Estimates from a network trained on simulations for known or invented materials (not simulated directly)

Au2O3(010) [Fdd2]/ZnSnF6(01-12) [R-3] heterojunction by ML-r2SCAN+rVV10 with HSE06 band edges → valence band offset Ev(Au2O3) − Ev(ZnSnF6) 3.23 eV
InP(110) [F-43m]/CdCl2(0001) [R-3m] heterojunction by ML-r2SCAN+rVV10 with HSE06 band edges → valence band offset Ev(InP) − Ev(CdCl2) 3.37 eV
GaSb(110) [F-43m]/NaYS2(0001) [R-3m] heterojunction by ML-r2SCAN+rVV10 with HSE06 band edges → valence band offset Ev(GaSb) − Ev(NaYS2) -0.01 eV
CdS(11-20) [P63mc]/ScAlO3(100) [Pnma] heterojunction by ML-r2SCAN+rVV10 with HSE06 band edges → valence band offset Ev(CdS) − Ev(ScAlO3) 1.77 eV
MoS2(0001) [R3m]/Cu2CdGeSe4(001) [I-42m] heterojunction by ML-r2SCAN+rVV10 with HSE06 band edges → valence band offset Ev(MoS2) − Ev(Cu2CdGeSe4) -0.50 eV
P-4m2 InGaP2(100) [zincblende (110)] on I-42d CuAlS2(101) by ML-r2SCAN+rVV10 with HSE06 band edges → valence band offset Ev(InGaP2) − Ev(CuAlS2) 0.48 eV
KPrO2(10-14) [R-3m]/InAs(110) [F-43m] heterojunction by ML-r2SCAN+rVV10 with HSE06 band edges (remark: 4f levels left out) → valence band offset Ev(KPrO2) − Ev(InAs) -1.52 eV
MgAl2Se4(0001) [R-3m]/ThSiO4(100) [I41/amd] heterojunction by ML-r2SCAN+rVV10 with HSE06 band edges → valence band offset Ev(MgAl2Se4) − Ev(ThSiO4) 2.76 eV
Li2O(111) [Fm-3m]/CuInSe2(110) [I-42d] heterojunction by ML-r2SCAN+rVV10 with HSE06 band edges → valence band offset Ev(Li2O) − Ev(CuInSe2) -1.36 eV
P-3m1 HfS2(0001) on P63/mmc InGaO3(10-12), fit 3 by ML-r2SCAN+rVV10 with HSE06 band edges → valence band offset Ev(HfS2) − Ev(InGaO3) 2.17 eV
MgSiN2(100) [Pna21]/TiP2S6(110) [Fdd2] heterojunction by ML-r2SCAN+rVV10 with HSE06 band edges → valence band offset Ev(MgSiN2) − Ev(TiP2S6) 0.10 eV
P21/m TiS3(10-1) on P-421m BaTe3(001) by ML-r2SCAN+rVV10 with HSE06 band edges → valence band offset Ev(TiS3) − Ev(BaTe3) 0.65 eV
LaYO3(100) [Pnma]/BiOF(001) [P4/nmm] heterojunction by ML-r2SCAN+rVV10 with HSE06 band edges → valence band offset Ev(LaYO3) − Ev(BiOF) 0.48 eV
Fm-3m SnF3(110) on I4/mmm Rb2HgO2(001) by ML-r2SCAN+rVV10 with HSE06 band edges → valence band offset Ev(SnF3) − Ev(Rb2HgO2) -2.54 eV
GaF3(01-12) [R-3c]/MgBr2(0001) [P-3m1] heterojunction by ML-r2SCAN+rVV10 with HSE06 band edges → valence band offset Ev(GaF3) − Ev(MgBr2) -5.11 eV
Pmn21 Cu2CdSiSe4(010) on Immm Na2PtO2(011) by ML-r2SCAN+rVV10 with HSE06 band edges → valence band offset Ev(Cu2CdSiSe4) − Ev(Na2PtO2) -0.89 eV
Pbca HfO2(010) on P-4m2 InGaSb2(100) [zincblende (110)] by ML-r2SCAN+rVV10 with HSE06 band edges → valence band offset Ev(HfO2) − Ev(InGaSb2) -4.21 eV
LiF(100) [Fm-3m]/ZnRh2O4(100) [Fd-3m] heterojunction by ML-r2SCAN+rVV10 with HSE06 band edges → valence band offset Ev(LiF) − Ev(ZnRh2O4) -2.93 eV
Fm-3m NaI(110) on P63/mmc AgAlO2(10-10) by ML-r2SCAN+rVV10 with HSE06 band edges → valence band offset Ev(NaI) − Ev(AgAlO2) 0.31 eV
P-3m1 Sm2O2S(0001) on I4/mmm Ca4Sb2O(001) by ML-r2SCAN+rVV10 with HSE06 band edges (remark: 4f levels left out) → valence band offset Ev(Sm2O2S) − Ev(Ca4Sb2O) -2.63 eV
Fm-3m KF(100) on P41212 MgAs4(101) by ML-r2SCAN+rVV10 with HSE06 band edges → valence band offset Ev(KF) − Ev(MgAs4) -4.67 eV
BaCu2Se2(001) [Pnma]/PbCl2(100) [Pnma] heterojunction, lattice match 2 by ML-r2SCAN+rVV10 with HSE06 band edges → valence band offset Ev(BaCu2Se2) − Ev(PbCl2) 2.66 eV
TiO2(100) [P42/mnm]/RbF(100) [Fm-3m] heterojunction, lattice match 2 by ML-r2SCAN+rVV10 with HSE06 band edges → valence band offset Ev(TiO2) − Ev(RbF) -0.63 eV
HfS3(001) [P21/m]/AlF3(10-14) [R-3c] heterojunction by ML-r2SCAN+rVV10 with HSE06 band edges → valence band offset Ev(HfS3) − Ev(AlF3) 6.39 eV